K₂SiCl₆ (space group #225)
functional: ML-r2SCAN+rVV10
estimated E_g (direct): 3.52 eV